amorphous Si62Hf38 oxynitride with 56% N
functional: ML-r2SCAN+rVV10
remark: a learned potential made the glass
energy of formation: -2.10 eV atom⁻¹

Li2Ta2PN3 in P1
functional: ML-DFT-HSE06
high-frequency relative permittivity: 9.1